formula	space group	system	theory	ionization potential [eV]
Zr3Sn4Ge2Se12S6	P1, #1	(1-11) surface, from the bulk band edges	ML-HSE06	6.36